Machine-learning estimates, not calculations

When the Se-on-Si substitution with N at a site normally held by C as its nearest neighbour in 4H-SiC is calculated with ML-estimated HSE06 (remark: shallow levels aren't counted), the location of ε(+1/0) above the valence band edge is 2.82 eV.